Surrogate-model predictions

A nitrogen–tellurium defect pair (N_C–Te_Si) in 3C-carborundum in F-43m was studied in ML-predicted DFT-HSE06, where its E_b ((N_C–Te_Si)^{+} from N_C^{+} + Te_Si^{2+} + 2 e⁻, positive if bound) equals 0.22 eV.